A fitted model's guesses for possibly hypothetical materials

[ML-r2SCAN] AuBe2Mg [No. 59]: plasma frequency = 6.01 eV
[ML-r2SCAN] Ga4Ir2RuS [No. 107]: plasma frequency = 3.59 eV
[ML-r2SCAN] EuMnNiAs2 [I-4m2]: plasma frequency = 2.74 eV
[ML-r2SCAN] Al2Si4Ta3 [No. 70]: plasma frequency = 3.50 eV
[ML-r2SCAN] Al2Ga3Sr3 [No. 63]: plasma frequency = 2.53 eV
[ML-r2SCAN+rVV10] FLa2Se4 [No. 160]: plasma frequency = 3.02 eV
[ML-r2SCAN] PtSbSr [No. 194]: plasma frequency = 4.83 eV
[ML-r2SCAN] Ag3Cu4O8 [No. 12]: plasma frequency = 1.96 eV
[ML-r2SCAN] Lu4InGeC2 [P-6m2]: plasma frequency = 4.34 eV
[ML-r2SCAN] CrAu12Zn3 [P4/mmm]: plasma frequency = 6.18 eV
[ML-r2SCAN] AlMn4V3 [No. 47]: plasma frequency = 3.74 eV
[ML-r2SCAN] GaSiTa4 [No. 124]: plasma frequency = 3.49 eV
[ML-r2SCAN] Ge4Pd3RhY4 [No. 160]: plasma frequency = 3.24 eV
[ML-r2SCAN, from the Fermi surface] Co2Hf3 [No. 12]: mean plasma frequency = 2.35 eV
[ML-r2SCAN] Ta3RhPt2 [P4/mmm]: plasma frequency = 6.22 eV
[ML-r2SCAN] Au2Pd3Ru10Sn5 [No. 225]: plasma frequency = 3.34 eV